Calculated results with some random noise added

Interstitial Sn (Sn<sub>i</sub>) diffusion in GeO<sub>2</sub> [P4<sub>2</sub>/mnm] (rutile, q=+2) was studied in approximate r2SCAN meta-GGA (remark: r2SCAN's barrier changed by -0.31 eV from the smaller supercell to the larger, so it may not be converged in the cell's size; In r2SCAN, at the highest saddle, a mostly filled level lies 0.25 eV above the host's conduction edge, so with that method's gap the defect may not hold this charge there), where its migration barrier (within the (0 0 1) plane) equals 3.09 eV.
Interstitial K (K<sub>i</sub>) diffusion in Al<sub>2</sub>O<sub>3</sub> [R-3c] (corundum, q=+1) was studied in approximate r2SCAN meta-GGA, where its migration barrier (within the (0 0 1) plane) equals 2.8 eV.
Interstitial Pd (Pd<sub>i</sub>) diffusion in C [Fd-3m] (diamond-cubic, q=0) was studied in approximate r2SCAN meta-GGA, where its migration barrier (in all three dimensions) equals 4.1 eV.
Within approximate r2SCAN meta-GGA, interstitial Co (Co<sub>i</sub>) diffusion in In<sub>2</sub>O<sub>3</sub> [Ia-3] (bixbyite, q=+2, unpaired electrons: 3) is found to have a migration barrier (in all three dimensions) of 0.59 eV.
Interstitial Cl (Cl<sub>i</sub>) diffusion in BN [F-43m] (zinc-blende, q=+1) was studied in approximate r2SCAN meta-GGA, where its migration barrier (in all three dimensions) equals 2.84 eV.
Within approximate HSE06 hybrid DFT, interstitial Br (Br<sub>i</sub>) diffusion in SiC [P6<sub>3</sub>mc] (4H, q=-1) is found to have a migration barrier (within the (0 0 1) plane) of 0.89 eV.
Interstitial Mg (Mg<sub>i</sub>) diffusion in SrTiO<sub>3</sub> [I4/mcm] (tetragonal, q=+2) was studied in approximate r2SCAN meta-GGA, where its migration barrier (in all three dimensions) equals 0.77 eV.
S migration by the vacancy mechanism in InP [F-43m] (zinc-blende, on P's site, paired with a vacancy of P, charge 0) was studied in approximate HSE06 hybrid DFT, where its migration barrier (in all three dimensions) equals 2.55 eV.
Within approximate r2SCAN meta-GGA, interstitial B (B<sub>i</sub>) diffusion in ordered Si<sub>0.5</sub>Ge<sub>0.5</sub> [F-43m] (ordered zinc-blende, q=-1) is found to have a migration barrier (in all three dimensions) of 0.69 eV.
Within approximate HSE06 hybrid DFT, interstitial Cu (Cu<sub>i</sub>) diffusion in HfO<sub>2</sub> [P2<sub>1</sub>/c] (monoclinic, q=+1) is found to have a migration barrier (within the (1 0 0) plane) of 1.57 eV.
Vacancy-mediated Zn diffusion on the Rh sublattice in Rh [Fm-3m] (fcc) was studied in approximate r2SCAN meta-GGA, where its migration barrier (in all three dimensions) equals 1.27 eV.
Interstitial Cr (Cr<sub>i</sub>) diffusion in La<sub>2</sub>O<sub>3</sub> [P-3m1] (hexagonal, q=+3, unpaired electrons: 3) was studied in approximate HSE06 hybrid DFT (remark: The lowest form's or the saddle's largest moves, in the smaller cell and then in HSE06, add up to over 0.8 Å, so HSE06's value is less sure), where its migration barrier (within the (0 0 1) plane) equals 1.43 eV.
Within approximate r2SCAN meta-GGA, interstitial Mn (Mn<sub>i</sub>) diffusion in Ge [Fd-3m] (diamond-cubic, q=+1, unpaired electrons: 4) (remark: At the lowest form or the saddle a carrier is only weakly bound, and spreads over much of the supercell) is found to have a migration barrier (in all three dimensions) of 0.05 eV.
Interstitial H (H<sub>i</sub>) diffusion in TiO<sub>2</sub> [P4<sub>2</sub>/mnm] (rutile, q=+1) was studied in approximate HSE06 hybrid DFT (remark: The test that the top is a first-order saddle didn't settle), where its migration barrier (along [0 0 1]) equals 0.5 eV.
Vacancy-mediated Si diffusion on the B sublattice in BAs [F-43m] (zinc-blende, q=-2) was studied in approximate HSE06 hybrid DFT, where its migration barrier (in all three dimensions) equals 3.83 eV.
Sb migration by the vacancy mechanism in AlAs [F-43m] (zinc-blende, on As's site, paired with a vacancy of As, charge +1) was studied in approximate r2SCAN meta-GGA (remark: The lowest form's or the saddle's largest moves, in the smaller cell and then in HSE06, add up to over 0.8 Å, so HSE06's value is less sure), where its migration barrier (in all three dimensions) equals 3.14 eV.